According to ML-r²SCAN, a neutral vacancy on the phosphorus sublattice in Zn2SnGeP4 (space group I-4, #82) (P-rich regime) has a defect formation enthalpy ΔH_f of 2.1 eV.
According to ML-r²SCAN, a neutral vacancy on the nitrogen sublattice in ZrMn7N8 (space group P3m1, #156) (N-rich regime) has a defect formation enthalpy ΔH_f of 0.7 eV.
According to ML-r²SCAN+rVV10, a neutral vacancy on the antimony sublattice in CaCuSb2 (space group P4/nmm, #129) (Sb-rich regime) has a defect formation enthalpy ΔH_f of 0.8 eV.
At the ML-r²SCAN+U level, a neutral O vacancy in NaAl2O2N (space group P63/mmc) (O-rich) shows a defect formation enthalpy ΔH_f of 7.3 eV.
At the ML-r²SCAN level, a neutral vacancy on the oxygen sublattice in BiNp2O6 (space group P-31m, #162) (O-rich regime) shows a defect formation enthalpy ΔH_f of 4.4 eV.
At the ML-r²SCAN level, a neutral vacancy on the sulfur sublattice in AgHg2AlS4 (space group I-4, #82) (S-rich regime) shows a defect formation enthalpy ΔH_f of 1.9 eV.
At the ML-r²SCAN level, a neutral vacancy on the tin sublattice in HoTi3Sn (space group P4/nmm, #129) (Sn-rich regime) shows a defect formation enthalpy ΔH_f of 3.6 eV.
According to ML-r²SCAN, a neutral vacancy on the nitrogen sublattice in Sr6ZnN (space group C2/m, #12) (N-rich regime) has a defect formation enthalpy ΔH_f of 2.2 eV.
According to ML-r²SCAN, a neutral vacancy on the mercury sublattice in Mg2HgS3 (space group Fdd2, #43) (Hg-rich regime) has a defect formation enthalpy ΔH_f of 3.3 eV.
According to ML-r²SCAN, a neutral Au vacancy in Co5AuS8 (space group F-43m) (Au-rich) has a defect formation enthalpy ΔH_f of 0.7 eV.
At the ML-r²SCAN level, a neutral vacancy on the zinc sublattice in Zn4ZrN4 (space group P-1, #2) (Zn-rich regime) shows a defect formation enthalpy ΔH_f of 2.9 eV.
According to ML-r²SCAN, a neutral vacancy on the magnesium sublattice in ZnScZr2Mg2 (space group P63/mmc, #194) (Mg-rich regime) has a defect formation enthalpy ΔH_f of 1.5 eV.